compound & functional & remark & estimated Tauc band gap [eV] \\
\hline
amorphous Si49S51 & ML-r2SCAN with HSE06's shift & a learned potential made the glass; this method failed a lab check & 2.20 \\
amorphous Si70Al26B4 oxynitride with 70% N & ML-r2SCAN with HSE06's shift & a learned potential made the glass; this method failed a lab check & 4.83 \\
amorphous Ga85In10P5 oxide & ML-r2SCAN with HSE06's shift & a learned potential made the glass; this method failed a lab check & 3.30 \\
SiO$_{2}$–Y$_{2}$O$_{3}$–P$_{2}$O$_{5}$–Nb$_{2}$O$_{5}$ glass (69.3 mol% SiO$_{2}$, 19 mol% Y$_{2}$O$_{3}$, 9.2 mol% P$_{2}$O$_{5}$, 2.6 mol% Nb$_{2}$O$_{5}$) & ML-r2SCAN with HSE06's shift & a learned potential made the glass; this method failed a lab check & 5.18 \\
amorphous Ge24Ag66S10 & ML-r2SCAN with HSE06's shift & a learned potential made the glass; this method failed a lab check & 1.26 \\
amorphous Hf68Zr22Ba10 oxide & ML-r2SCAN with HSE06's shift & a learned potential made the glass; this method failed a lab check & 5.37 \\
Ga$_{18}$Ge$_{19}$Si$_{24}$S$_{39}$ glass (at.%) & ML-r2SCAN with HSE06's shift & a learned potential made the glass; this method failed a lab check & 1.16 \\
Si$_{0.67}$P$_{0.33}$O$_{0.82}$N$_{0.89}$ glass & ML-r2SCAN with HSE06's shift & a learned potential made the glass; this method failed a lab check & 5.16 \\